Machine-learning estimates, not calculations

With estimated HSE06, we obtain for B on Hf's site next to Ta on Hf's site in HfO2 [Pca21] a binding energy for B_Hf(+1) + Ta_Hf(+1) → B_Hf–Ta_Hf(+2) of 0.32 eV.

With ML-predicted HSE06, we obtain for In on C's site next to a vacancy of Si in 4H-SiC a binding energy of the neutral pair of 4.87 eV.